Values estimated by a neural network for possibly hypothetical materials (not calculations):

1. Ga2CuSe4 in C2: ML-r2SCAN+rVV10 resistivity times mean free path 29 ×10⁻¹⁶ Ω m²